According to ML-r²SCAN+rVV10 with HSE06 band edges, Cl on S's site in CsSmSiS4 (space group P212121) (in the growth that favours it most) (remark: further charges may be stable) has a formation energy with Fermi level at valence band top (charge +1) of -1.09 eV.
According to ML-r²SCAN+U, SrCaMnNbO₆ (space group I-4m2) has a Debye temperature of the mean phonon frequency of 623 K.